Surrogate-model predictions

monoclinic ZrO2 (P21/c), Sr on Zr's site next to interstitial C | ML-HSE06 hybrid DFT (remark: shallow levels aren't counted) | charge-state transition level (3-/4-) referenced to the VBM 4.15 eV